Rough figures, taken from calculations and perturbed at random

Task: estimate the approximate HSE06 result for an extra N atom between lattice sites immediately neighbouring F at a site normally held by C in 4H-SiC (remark: F_C–N_i can rearrange into a lower defect; N_i can rearrange into a lower defect).
Answer: Fermi-level-dependent binding energy at the conduction band's bottom 2.62 eV